Estimates, from a fitted model

compound | ML-estimated Debye temperature [K]
Sc2Al3Co = 508
Yb5In4Co2 = 200
LaNi2P0.8Ge1.2 = 350
Zn0.92Be0.08Sb (Pbca) = 253
ONiGe = 377
Co0.75Fe2.25Ge = 401
Al5O12Sm3 = 638
SrCu2As1.8Sb0.2 = 238
Ne2ErBe13 = 771
Sn4Co2O = 284
NbC0.85Si0.15 = 621
Nb0.4Mo0.6 = 389
La3Bi4O3 = 190
TlLuTe2 = 153
Ce0.6Ho0.4 = 138
Zr2Ni0.26Fe0.74 = 249
EuIr2As2 = 207
BaLi3Co2SbP2 = 325
OsPtZr = 303
V2As = 433
FeSbN = 410
ZrInPt2 = 195
Zr3.92Ti0.08Pd2O = 200
Ce6In23Si = 189
La2Se2O9 = 366
RbZn2S13Cr7 = 346
Zr4Bi2O = 215
Fe4Pd7As6 = 236
Li0.3Ta0.25As0.75S2 = 231
Ca3Cr3RhF18 = 384
Ta0.38Lu0.62 (Im-3m) = 182
Ag12Sb4S13 = 127